| Formula | Functional | Remark | Result |
|---|---|---|---|
| Al0.8125Ga0.1875N/In0.375Al0.625N on GaN(0001) | ML-HSE06 + SOC | this method failed a lab check | valence band discontinuity ΔEv (positive if higher in Al0.8125Ga0.1875N) -0.53 eV |
| ZnS/GaAs, coherently strained to (001)-oriented Si0.5Ge0.5 | ML-HSE06 + SOC | this method failed a lab check | valence band discontinuity ΔEv (positive if higher in ZnS) -1.46 eV |